Task: estimate the ML-r2SCAN+rVV10 with HSE06 band edges result for rock-salt MgO(100) covered by cubic LaSe(100) (remark: this method failed a lab check).
Answer: n-SBH 2.21 eV

Task: estimate the ML-r2SCAN result for amorphous HfTiSrTaOx (Hf:Ti:Sr:Ta = 46:27:18:9) (remark: a learned potential made the glass).
Answer: zero-frequency dielectric constant 19.0

Task: estimate the ML-r2SCAN result for the (015) surface plane of orthorhombic Ag4Ba3Sb4 (space group #71).
Answer: electron work function 3.54 eV

Task: estimate the ML-HSE06 result for monoclinic SbH (space group #12).
Answer: predicted energy band gap 0.73 eV

Task: estimate the ML model of the study of adsorption in HSE06 (starting from r2SCAN+rVV10's structures) result for the (201) surface plane of tetragonal Y2Ca3Sb4 (space group #92).
Answer: energy of oxygen adsorption with the Heyd–Scuseria–Ernzerhof (HSE06) functional -1.08 eV

Task: estimate the ML-r2SCAN result for cubic Al12Mg16Y (space group #217).
Answer: predicted energy band gap 0.00 eV

Task: estimate the ML-r2SCAN result for V solute in Ru at 700 K.
Answer: intergranular segregation free energy -0.18 eV

Task: estimate the ML-r2SCAN with HSE06 band edges result for interstitial Se in CdMgSe2 (space group Pna21) (in the growth that favours it most) (remark: further charges may be stable).
Answer: ΔHf (EF = E_VBM + Eg/2) 1.47 eV

Q: What does ML-r2SCAN+rVV10 give for Tl6SnTe8 (space group Pbam)?
A: The rigidity modulus is 11.8 GPa.

Q: What does ML-HSE06 give for the (10-1) surface of Sr2MgWO6 (space group P21/c) (from the bulk band edges)?
A: The E_vac − E_VBM is 7.47 eV.

Task: estimate the ML-r2SCAN+rVV10 result for Se and Ge on each other's sites in Si2GeSe6 (space group Fmmm) (charge: 0).
Answer: energy cost of swapping two nearby atoms 3.23 eV

Task: estimate the ML-r2SCAN result for amorphous Zn73Hf27 oxide (remark: a learned potential made the glass).
Answer: zero-frequency dielectric constant 15.3